* (B₂O₃)₀.₅₂(Al₂O₃)₀.₃₂(Y₂O₃)₀.₁₆ glass: ML-r2SCAN (remark: a learned potential made the glass) static dielectric constant 7.5
* K₂PuSnTe₄ [P2/m, #10]: ML-HSE06 predicted band gap 0.0 eV